- BaCaTe4 (barium calcium telluride) (P4/nbm), N_Te center: ML-r2SCAN+rVV10 with HSE06 band edges (remark: further charges may be stable) transition level above valence band (0/-1) 0.02 eV
- BaAs2 (barium arsenide) (Pc), Ge_As center: ML-r2SCAN+rVV10 with HSE06 band edges (remark: further charges may be stable) transition level above valence band (0/-1) 0.33 eV
- Hf3ThTi2N8 (hafnium thorium titanium nitride) (P3m1), Ni_Hf center: ML-r2SCAN with HSE06 band edges (remark: further charges may be stable) transition level above valence band (0/-1) 0.44 eV
- Ti3Y6TeO18 (P1), N_O center: ML-r2SCAN with HSE06 band edges (remark: further charges may be stable) transition level above valence band (0/-1) 1.99 eV
- CuAlNaGeS4 (Cm), V_Cu center: ML-r2SCAN with HSE06 band edges (remark: further charges may be stable) transition level above valence band (0/-1) 0.28 eV
- Be2Si2As3P (C2), O_P center: ML-r2SCAN with HSE06 band edges (remark: further charges may be stable) transition level above valence band (0/-1) 1.12 eV
- Eu2SiGeF12 (P-42_1m), V_Eu center: ML-r2SCAN with HSE06 band edges (remark: further charges may be stable) transition level above valence band (0/-1) 1.86 eV
- Al2S3 (I-42d), H on S's site: ML-r2SCAN with HSE06 band edges (remark: further charges may be stable) transition level above valence band (0/-1) 2.38 eV
- La2ZnS4 (lanthanum zinc sulfide) (Pnma), Ga_La center: ML-r2SCAN with HSE06 band edges (remark: further charges may be stable) transition level above valence band (0/-1) 2.56 eV
- AgGeBO4 (I-4), V_B center: ML-DFT-HSE06 (remark: further charges may be stable) transition level above valence band (0/-1) 1.30 eV
- TlHClF (P21/c), Cl on Tl's site: ML-DFT-HSE06 (remark: further charges may be stable) transition level above valence band (0/-1) 1.67 eV
- CuZn2InS4 (I-42m), C on S's site: ML-DD-RSH-CAM (remark: further charges may be stable) transition level above valence band (0/-1) 1.91 eV